Estimates, from a fitted model

Table. ML-estimated heat conductivity [W/(cm K)].
K₂Nd₂Ti₅O₁₄ | 0.0208
KNdTi2O6 | 0.0239
Y₂MgS₄ | 0.0339
CdHg₂Cl₂O₂ | 0.0094
Ga₄PtS₈ | 0.0292
CuH5C6Br2 | 0.0207
Tb3Tl3CoS7 | 0.0089
HfNiTi | 0.0287
ZnSb₂Te₄ | 0.0080
Rb₂GeSi₃O₉ | 0.0212
KAg5Te3 | 0.00210
VAg3Se4 | 0.0075
CuBiSBr2 | 0.0073
MgCr₂Se₄ | 0.0329
Ca₁₀Mo₉Ir₇ | 0.202
LiK₂GaP₂ | 0.0226
Ca₂CoO₄ (No. 139) | 0.0446
SrYb4S7 (Pmn21) | 0.0143
GeC (No. 216) | 6.2
RbC₂F₃ | 0.0127
RbAg5Te3 | 0.00193
Ho₁.₉₈Cu₀.₀₂O₃ | 0.082
Re3BrO4 | 0.053
F11Rh3Tl2 | 0.0160
BeSnAs₂ (No. 122) | 0.109
SFe10V2 | 0.069
CeH₈O₆ | 0.0236
RbY₂Ag₃Te₅ | 0.0065
Y₀.₀₁La₀.₉₉As₂ | 0.0156
CuCeSCl₂ | 0.0101
TmCd₃H₉ | 0.0167